Within an ML model of the study of adsorption in HSE06 (starting from r2SCAN's structures), the (10-14) surface of InCrB2O6 (R-3) is found to have an adsorption energy E_ads of H at the HSE06 level of -0.36 eV.

Within an ML model of the study of adsorption in HSE06+D4 (starting from r2SCAN's structures), the (100) surface of MnSc2Si2 (C2/m) is found to have a HSE06-D4 E_ad of H of -0.92 eV.

Within an ML model of the study of adsorption in HSE06 (starting from r2SCAN+rVV10's structures), the (101) surface of Ag3RhMg4 (P4/mmm) is found to have an E_ads of CO (HSE06) of -1.64 eV.

The (20-1) surface of In3Au2Y (C2/m) was studied in ML-RPBE, where its E_ad of H using RPBE equals 0.10 eV.

Within ML-RPBE, the (100) surface of MnCoGa (I4mm) is found to have an adsorption energy of OOH calculated with the RPBE functional of 2.92 eV.

The (110) surface of AlMgAc (P213) was studied in an ML model of the study of adsorption in HSE06 (starting from r2SCAN's structures), where its adsorption energy E_ads of C at the HSE06 level equals 2.26 eV.

Within ML-DFT-r2SCAN, the (111) surface of Mg2PdIn (F-43m) is found to have a ΔE_ads(HCOO) at the r²SCAN level of -3.05 eV.

Within ML-RPBE, the (210) surface of ordered Mg0.75Cd0.25Te (P-43m) is found to have an E_ad of Cl using RPBE of -0.39 eV.

The (102) surface of Rh2CsS4 (Pmmn) was studied in ML-RPBE, where its E_ad of Cl using RPBE equals -0.54 eV.

The (112) surface of Cu6CeSi2 (P4/mmm) was studied in ML-RPBE, where its adsorption energy of OOH calculated with the RPBE functional equals 2.59 eV.

The (10-1) surface of Sn2HfO6 (C2/c) was studied in an ML model of the study of adsorption in HSE06 (starting from r2SCAN's structures), where its E_ads of CO (HSE06) equals -0.58 eV.

The (114) surface of ordered Hg0.25Mg0.5Zn0.25Te (P-4m2) was studied in an ML model of the study of adsorption in HSE06+D4 (starting from r2SCAN's structures), where its HSE06-D4 E_ad of S equals 0.12 eV.